{"compound": "Co3Te4", "space_group": "#71", "method": "ML-r2SCAN", "bulk modulus B_0 [GPa]": 69}
{"compound": "MgZn8CdTe10", "space_group": "#150", "method": "ML-r²SCAN+rVV10", "bulk modulus B_0 [GPa]": 49}
{"compound": "PdVAl3", "space_group": "#156", "method": "ML-r2SCAN", "bulk modulus B_0 [GPa]": 124}
{"compound": "Gd3NiAlO7", "space_group": "#173", "method": "ML-r2SCAN", "bulk modulus B_0 [GPa]": 140}
{"compound": "Tb4Si3Te8Se4", "space_group": "#9", "method": "ML-r2SCAN", "bulk modulus B_0 [GPa]": 31}
{"compound": "YMg3N3", "space_group": "#160", "method": "ML-r2SCAN", "bulk modulus B_0 [GPa]": 130}
{"compound": "MgZn3Bi8O16", "space_group": "P21/c", "method": "ML-r²SCAN+rVV10", "bulk modulus B_0 [GPa]": 61}
{"compound": "Ba16MnO17", "space_group": "#1", "method": "ML-r²SCAN+rVV10", "bulk modulus B_0 [GPa]": 73}
{"compound": "Y5O4F7", "space_group": "#41", "method": "ML-r2SCAN", "bulk modulus B_0 [GPa]": 129}
{"compound": "Sc4Rh2Ga", "space_group": "#166", "method": "ML-r2SCAN", "bulk modulus B_0 [GPa]": 104}
{"compound": "LaY3Zn14Cu2", "space_group": "#115", "method": "ML-r2SCAN", "bulk modulus B_0 [GPa]": 86}
{"compound": "Y5Rh4Zn", "space_group": "#123", "method": "ML-r2SCAN", "bulk modulus B_0 [GPa]": 101}
{"compound": "Ti2SnFe", "space_group": "#225", "method": "ML-r2SCAN", "bulk modulus B_0 [GPa]": 117}
{"compound": "Y2Sc4O9", "space_group": "#185", "method": "ML-r2SCAN", "bulk modulus B_0 [GPa]": 166}
{"compound": "CaNiAl4", "space_group": "#63", "method": "ML-r2SCAN", "bulk modulus B_0 [GPa]": 82}
{"compound": "Ba3Pd2CaS6", "space_group": "#15", "method": "ML-r²SCAN+rVV10", "bulk modulus B_0 [GPa]": 52}
{"compound": "Al24Ga4Fe15Ag4Rh3", "space_group": "#63", "method": "ML-r2SCAN", "bulk modulus B_0 [GPa]": 125}
{"compound": "Ti3TaNb4", "space_group": "Immm", "method": "ML-r2SCAN", "bulk modulus B_0 [GPa]": 147}
{"compound": "Ti3SnTe6", "space_group": "R-3", "method": "ML-r2SCAN", "bulk modulus B_0 [GPa]": 31}
{"compound": "Ti10P3Se16", "space_group": "#166", "method": "ML-r²SCAN+rVV10", "bulk modulus B_0 [GPa]": 46}
{"compound": "Cd2BrCl3", "space_group": "#62", "method": "ML-r²SCAN+rVV10", "bulk modulus B_0 [GPa]": 30}
{"compound": "Sc2PbTa", "space_group": "R-3m", "method": "ML-r²SCAN+rVV10", "bulk modulus B_0 [GPa]": 91}
{"compound": "La2Cd3Bi4", "space_group": "Cmce", "method": "ML-r²SCAN+rVV10", "bulk modulus B_0 [GPa]": 54}
{"compound": "CsYSn4S10", "space_group": "#12", "method": "ML-r²SCAN+rVV10", "bulk modulus B_0 [GPa]": 30}
{"compound": "Ce5W2Se4N3", "space_group": "#25", "method": "ML-r2SCAN", "bulk modulus B_0 [GPa]": 91}
{"compound": "Sr3CaFe2Pt2O12", "space_group": "#12", "method": "ML-r²SCAN+U", "bulk modulus B_0 [GPa]": 161}
{"compound": "Fe(N3)3", "space_group": "#12", "method": "ML-r²SCAN+rVV10", "bulk modulus B_0 [GPa]": 19}
{"compound": "Sc7Ge2Te2", "space_group": "#187", "method": "ML-r2SCAN", "bulk modulus B_0 [GPa]": 78}
{"compound": "BiTiVO6", "space_group": "P21212", "method": "ML-r2SCAN", "bulk modulus B_0 [GPa]": 100}
{"compound": "KYMgSeS2", "space_group": "#160", "method": "ML-r2SCAN", "bulk modulus B_0 [GPa]": 43}
{"compound": "LaAl2", "space_group": "#227", "method": "ML-r²SCAN+rVV10", "bulk modulus B_0 [GPa]": 72}
{"compound": "Y2FePd3Ge4", "space_group": "P-4m2", "method": "ML-r2SCAN", "bulk modulus B_0 [GPa]": 119}